Estimates, from a fitted model

Columns: ML-estimated longitudinal velocity [km/s]; ML-estimated average volume per atom [Å³]; ML-estimated total thermal conductivity [W/(m K)]
Mn0.3Cr0.7 = 6.0, 12.10, 9.3
Ca2ZnSb2 = 4.1, 28.0, 1.44
Ce0.95Ho0.05CuSe2 = 3.9, 22.6, 1.20